Estimates for ideal, clean interfaces

SmSI(0001)/AgCuS(010) interface
functional: ML-r²SCAN+rVV10
work of interfacial separation: 0.19 J m⁻²

Fe(110) on V-ended V3Si(001) (A15 structure)
functional: ML-r²SCAN+rVV10
remark: this method has passed no lab check, and failed one on pairs that react
work of separation (WoS): 4.94 J m⁻²

interface between Ba(110) and Nb-terminated NbB2(0001)
functional: ML-r²SCAN+rVV10
remark: this method has passed no lab check, and failed one on pairs that react
work of separation (WoS): 1.82 J m⁻²

MgAg(111)/CoAsS(010) interface
functional: ML-r²SCAN+rVV10
remark: this method failed a lab check: work of separation
work of interfacial separation: 1.46 J m⁻²

ThRh3(111)/hexagonal NbN(10-11) interface
functional: ML-r²SCAN+rVV10
work of interfacial separation: 3.85 J m⁻²

RuO2(100)/NbRuSb(110) interface
functional: ML-r²SCAN+rVV10
remark: this method failed a lab check: work of separation
work of interfacial separation: 3.21 J m⁻²

Pnma ZrGe(110) on P-6m2 WC(10-11)
functional: ML-r²SCAN+rVV10
work of interfacial separation: 3.24 J m⁻²

YGe(010)/CdSnAs2(110) interface
functional: ML-r²SCAN+rVV10
remark: this method failed a lab check: work of separation
work of interfacial separation: 1.56 J m⁻²

Zr3AlN(001)/HfN(100) interface
functional: ML-r²SCAN+rVV10
work of interfacial separation: 2.59 J m⁻²

InGaSb2(001) [zincblende (100)]/AgGaSe2(101) interface
functional: ML-r²SCAN+rVV10
work of interfacial separation: 0.64 J m⁻²

FePt(101)/BaNiO3(10-10) interface
functional: ML-r²SCAN+rVV10
remark: this method failed a lab check: work of separation
work of interfacial separation: 0.93 J m⁻²

Pd5B2(100)/cubic ZrO2(110) interface
functional: ML-r²SCAN+rVV10
remark: this method failed a lab check: work of separation
work of interfacial separation: 1.58 J m⁻²

BaNbO3(110)/ZrN(100) interface
functional: ML-r²SCAN+rVV10
work of interfacial separation: 1.29 J m⁻²

interface between Ba(110) and NiSi(210)
functional: ML-r²SCAN+rVV10
remark: this method has passed no lab check, and failed one on pairs that react
work of separation (WoS): 2.3 J m⁻²

Fm-3m Ir(100) on I4/mcm CuAl2(110)
functional: ML-r²SCAN+rVV10
work of interfacial separation: 5.73 J m⁻²

P21/c Pd7Se2(10-1) on Fm-3m LaN(100)
functional: ML-r²SCAN+rVV10
remark: this method failed a lab check: work of separation
work of interfacial separation: 1.93 J m⁻²